Note: every value here is a machine-learned estimate of the named method's result; none was calculated or measured. Some random noise has been added.

The surrogate r2SCAN data give the bulk-to-interface segregation energy for Se occupying one Si site at the plane of contact between Pt2Si and SiGe(110) (remark: an idealized interface) as -1.9 eV.
Question: For the Pt/Si(111) heterointerface hosting one P atom in place of a host Si atom (remark: an idealized interface), what is the segregation energy (dopant energy at the best interface site minus that inside the semiconductor) in surrogate r2SCAN? Answer: -0.8 eV.
Method: surrogate r2SCAN; property: dopant segregation energy; structure: the YGe/Si(001) heterointerface hosting Ge on the Si sublattice (remark: an idealized interface); value: -0.3 eV.
If surrogate r2SCAN is used for a substitutional In atom at the interface of Ti3Ir on Si(110) (remark: an idealized interface), the resulting solute segregation energy (energy with the dopant at its preferred interface site less that with it in the semiconductor) is about -0.87 eV.
The surrogate r2SCAN prediction for the relaxed interfacial work of separation of α-MoB-type MoB(110) coated with Ce(111), with an amount of H equivalent to 1.25 ML at the boundary (remark: not checked against measurements) is 2.5 J/m².
Going by surrogate HSE06, the cluster binding energy (isolated neutral vacancy and dopants minus the neutral cluster) for the Zn3V cluster in Si should be 5.93 eV.
The surrogate r2SCAN functional places the dopant segregation energy for an interface between HfGe (FeB type) and Si(001) containing an interstitial Cl atom (remark: an idealized interface) at -3.1 eV.
The interfacial work of separation (both surfaces relaxed, impurity retained by the one that binds it more strongly) obtained with surrogate r2SCAN for a layer of In(101) on a substrate of zircon-type ScPO4(100) with Cl at 13.2 atoms per nm² sandwiched between them (remark: not checked against measurements) is 0.0 J/m².
